Task: estimate the ML-DFT-r2SCAN result for tetragonal Be5PtTe6 (P42/mmc).
Answer: enthalpy of formation -0.41 eV atom⁻¹

Task: estimate the ML-r2SCAN+U result for triclinic Mn3Cr2Si(PO4)6 (P1).
Answer: enthalpy of formation -2.40 eV atom⁻¹

Q: What does ML-DFT-r2SCAN give for a (001) slab of monoclinic BaTi(PO4)2 (C2/m) (from the bulk band edges)?
A: The ionization energy is 4.48 eV.

Q: What does ML-r2SCAN+rVV10 give for the I4/mmm NbPd3 (112)/R-3 CaMgC2O6 (10-11) interface (remark: this method failed a lab check)?
A: The work of separation is 0.77 J m-2.

Q: What does an ML model of the study of adsorption in HSE06+D4 (starting from r2SCAN's structures) give for the (101) surface of TiNiGe (Pnma)?
A: The N* adsorption energy ΔE_ads (hybrid DFT, HSE06+D4) is -2.04 eV.

Q: What does ML-r2SCAN+rVV10 give for triclinic Cs4K2Ca3Mg3Br18 (P-1)?
A: The hole effective mass mh* is 6.6 m_e.

Task: estimate the ML-DFT-r2SCAN result for tetragonal CsAuNb2O7 (P4/mmm).
Answer: electronic dielectric permittivity εel (r2SCAN meta-GGA) 5.31

Task: estimate the ML-r2SCAN, quasi-harmonic to first order result for tetragonal SrSn4As5 (I4/m).
Answer: r²SCAN orientation-averaged coefficient of linear thermal expansion at 300 K 18.2 ppm/K

Q: What does ML-r2SCAN+rVV10 give for orthorhombic Ba2AlSbTe5 (Pnma)?
A: The enthalpy of formation is -1.16 eV atom⁻¹.

Q: What does ML-r2SCAN+rVV10 give for a neutral Ag vacancy in AgIn2AlAs2Se2 (P-4m2) (Ag-rich)?
A: The E_f is 0.50 eV.

Task: estimate the ML-DFT-HSE06 result for cubic platinum dioxide (PtO2) (Fm-3m).
Answer: electronic part of the relative permittivity (εel) 6.95

Task: estimate the ML-DFT-HSE06 result for a silver dopant on a silicon site (AgSi) in orthorhombic osmium sesquisilicide (Os2Si3) (Pbcn) (remark: further charges may be stable).
Answer: acceptor level (0/−) above Ev 0.25 eV